Estimated by a model fitted to DFT

Sr2Nb5O9(001) deposited on ScAl3(111) / estimated r²SCAN+rVV10 / work of separation: 1.37 J m-2
Be(10-10) deposited on ZrS(001) / estimated r²SCAN+rVV10 / work of separation: 1.84 J m-2
CuBS2(103) deposited on SiO2(101) [P41212] / estimated r²SCAN+rVV10 / work of separation: 2.03 J m-2
HfN(100) deposited on BaTe(100) / estimated r²SCAN+rVV10 (remark: this method failed a lab check: work of separation) / work of separation: 0.72 J m-2
Na(100) deposited on La2O2Se(0001) / estimated r²SCAN+rVV10 (remark: this method failed a lab check: work of separation) / work of separation: 0.34 J m-2
F-43m BN(110) on R-3c GaF3(01-12) / estimated r²SCAN+rVV10 / work of separation: 0.8 J m-2
CoCr2O4(100) deposited on NdOBr(001) / estimated r²SCAN+rVV10 / work of separation: 0.93 J m-2
LaPt2(110) deposited on Li2AgSb(110) / estimated r²SCAN+rVV10 (remark: this method failed a lab check: work of separation) / work of separation: 1.8 J m-2
Zr5Si3(10-10) deposited on tetragonal BaTiO3(110) / estimated r²SCAN+rVV10 (remark: this method failed a lab check: work of separation) / work of separation: 2.47 J m-2
TbZn(100) deposited on Cu3Al(001) / estimated r²SCAN+rVV10 / work of separation: 2.97 J m-2
TiTc(110) deposited on Pd4Se(001) / estimated r²SCAN+rVV10 / work of separation: 4.48 J m-2
Sb2Te(0001) deposited on Ag2MoO4(111) / estimated r²SCAN+rVV10 (remark: this method failed a lab check: work of separation) / work of separation: 0.66 J m-2
TiO2(110) [P42/mnm] deposited on NaRhO2(10-14) / estimated r²SCAN+rVV10 / work of separation: 0.87 J m-2
AgGaTe2(101) deposited on InGaSb2(100) [zincblende (110)] / estimated r²SCAN+rVV10 / work of separation: 0.54 J m-2
NiSi2(110) deposited on DyH2(110) / estimated r²SCAN+rVV10 / work of separation: 2.01 J m-2
interface between CuZn(110) and C54-structured TiSi2(010) / estimated r²SCAN+rVV10 (remark: this method has passed no lab check, and failed one on pairs that react) / work of separation: 2.63 J m-2
InGaAs2(001) [zincblende (100)] deposited on Mg2Sn(111) / estimated r²SCAN+rVV10 / work of separation: 1.02 J m-2
P63/mmc Ru(0001) on Pm-3m Rb3AuO(110) / estimated r²SCAN+rVV10 (remark: this method failed a lab check: work of separation) / work of separation: 0.61 J m-2
CuTe(001) deposited on WN(10-10) / estimated r²SCAN+rVV10 / work of separation: 0.49 J m-2
Ti2GaN(10-10) deposited on Ti3Al(10-10) / estimated r²SCAN+rVV10 / work of separation: 2.93 J m-2
Pbcn W2C(111) on R-3 Mo3Te4(10-11) / estimated r²SCAN+rVV10 / work of separation: 2.27 J m-2
Ti3SiC2(0001) deposited on ZnAs(001) / estimated r²SCAN+rVV10 (remark: this method failed a lab check: work of separation) / work of separation: 3 J m-2
V2O5(001) deposited on Rb2SnCl6(111) / estimated r²SCAN+rVV10 / work of separation: 0.21 J m-2
Pm-3m YMg(110) on P63/mmc NiSb(10-10) / estimated r²SCAN+rVV10 / work of separation: 2.38 J m-2